amorphous Al–Ta–Si–Ti–O (15.3 at.% Al, 11.2 at.% Ta, 4.4 at.% Si, 3.1 at.% Ti and 66 at.% O) / ML-r2SCAN (remark: a learned potential made the glass) / estimated band gap including tail states 3.4 eV